Estimated by a model fitted to DFT

ML-estimated HSE06 predicts that the complex formed by nitrogen replacing oxygen and zirconium replacing zinc in zincite (zinc(II) oxide) has a binding energy (positive if they attract) (N_O(0) + Zr_Zn(+2) → N_O–Zr_Zn(+2)) of 0.13 eV. ML-HSE06 gives C on Al's site next to Lu on Al's site in wurtzite AlN (P63mc) a binding energy (positive if they attract) (Fermi level at the conduction band's bottom) of 1.14 eV. surrogate HSE06 predicts that F on O's site next to Te on O's site in alpha-quartz SiO2 (P3221) has a binding energy (positive if they attract) (F_O(+1) + Te_O(+1) → F_O–Te_O(+2)) of -0.09 eV. estimated HSE06 predicts that the complex formed by beryllium replacing hafnium and strontium replacing hafnium in hafnia (HfO2) (Pca2_1) has a binding energy (positive if they attract) (Be_Hf(0) + Sr_Hf(-2) → Be_Hf–Sr_Hf(-2)) of 1.69 eV. ML-estimated HSE06 predicts that the complex formed by gallium replacing aluminum and yttrium replacing aluminum in theta-aluminum oxide has a binding energy (positive if they attract) (between neutral defects) of 0.01 eV. ML-HSE06 predicts that the complex formed by sodium replacing copper and the vanadium interstitial in copper(I) oxide (Cu2O) (Pn-3m) has a binding energy (positive if they attract) (Na_Cu(0) + vanadium_i(+2) → Na_Cu–vanadium_i(+2)) of 0.26 eV. ML-predicted HSE06 predicts that the complex formed by boron replacing zirconium and scandium replacing zirconium in monoclinic zirconium dioxide has a binding energy (positive if they attract) (Fermi level at the conduction band's bottom) of -0.17 eV. estimated HSE06 predicts that Sb on B's site next to interstitial N in cubic BAs (F-43m) has a binding energy (positive if they attract) (between neutral defects) of 1.51 eV. surrogate HSE06 predicts that the complex formed by hafnium replacing indium and sodium replacing gallium in IGZO (InGaZnO4) (P2/m) (atomically ordered alloy) has a binding energy (positive if they attract) (Hf_In(+1) + Na_Ga(-2) → Hf_In–Na_Ga(-1)) of 0.78 eV. ML-HSE06 gives the complex formed by phosphorus replacing silicon and the chromium interstitial in 4H-silicon carbide (P6_3mc) a binding energy (positive if they attract) (Fermi level at the conduction band's bottom) of 0.9 eV. ML-predicted HSE06 gives the complex formed by barium replacing germanium and zirconium replacing germanium in α-quartz germania (P3_121) a binding energy (positive if they attract) (Ba_Ge(-2) + Zr_Ge(0) → Ba_Ge–Zr_Ge(-2)) of 0.22 eV. ML-HSE06 predicts that Br on P's site next to interstitial Ga in zinc-blende GaP (F-43m) has a binding energy (positive if they attract) (Br_P(0) + Ga_i(+1) → Br_P–Ga_i(+1)) of 0.72 eV. ML-HSE06 gives the complex formed by beryllium replacing zirconium and a zirconium monovacancy in ordered Hf0.5Zr0.5O2 (Pc) (atomically ordered alloy) a binding energy (positive if they attract) (Be_Zr(-1) + v_Zr(0) → Be_Zr–v_Zr(-1)) of 1.44 eV. ML-HSE06 predicts that the complex formed by titanium replacing scandium and an oxygen monovacancy in C-type scandia has a binding energy (positive if they attract) (Ti_Sc(-1) + v_O(0) → Ti_Sc–v_O(-1)) of 0.36 eV. ML-HSE06 gives Cu on Ga's site next to Hf on Ga's site in wurtzite GaN (P63mc) a binding energy (positive if they attract) (between neutral defects) of 3.12 eV. surrogate HSE06 predicts that the complex formed by molybdenum replacing gallium and selenium replacing oxygen in beta-gallium(III) oxide has a binding energy (positive if they attract) (Mo_Ga(+3) + Se_O(0) → Mo_Ga–Se_O(+3)) of 0.02 eV. ML-predicted HSE06 gives C on Mo's site next to N on S's site in 2H-MoS2 (P63/mmc) a binding energy (positive if they attract) (C_Mo(0) + N_S(-1) → C_Mo–N_S(-1)) of 0.29 eV. surrogate HSE06 predicts that S on As's site next to interstitial Cu in zinc-blende GaAs (F-43m) has a binding energy (positive if they attract) (S_As(+1) + Cu_i(+1) → S_As–Cu_i(+2)) of -0.3 eV. ML-estimated HSE06 gives the complex formed by strontium replacing tin and the iron interstitial in rutile stannic oxide (P4_2/mnm) a binding energy (positive if they attract) (Sr_Sn(0) + Fe_i(+2) → Sr_Sn–Fe_i(+2)) of 2.13 eV. ML-predicted HSE06 gives the complex formed by a nitrogen substitutional and the manganese interstitial in cubic diamond (carbon) a binding energy (positive if they attract) (between neutral defects) of 3.78 eV. ML-HSE06 gives the complex formed by germanium replacing silicon and phosphorus replacing silicon in beta-silicon nitride (P6_3/m) a binding energy (positive if they attract) (Ge_Si(-2) + P_Si(-1) → Ge_Si–P_Si(-3)) of -0.2 eV. estimated HSE06 predicts that the complex formed by tin replacing indium and strontium replacing gallium in CuAu-I ordered In0.5Ga0.5As (atomically ordered alloy) has a binding energy (positive if they attract) (Sn_In(+1) + Sr_Ga(-1) → Sn_In–Sr_Ga(0)) of 0.32 eV. ML-predicted HSE06 gives the complex formed by gallium replacing beryllium and magnesium replacing beryllium in α-beryllia a binding energy (positive if they attract) (Ga_Be(-1) + Mg_Be(0) → Ga_Be–Mg_Be(-1)) of 0.48 eV. ML-estimated HSE06 predicts that the complex formed by an indium monovacancy and a native oxygen interstitial in bixbyite indium(III) oxide has a binding energy (positive if they attract) (between neutral defects) of 1.52 eV.